Crystal & Symmetry & Method & Longitudinal sound velocity [km/s] \\
\hline
MnTa$_2$In & No. 225 & ML-r²SCAN & 4.28 \\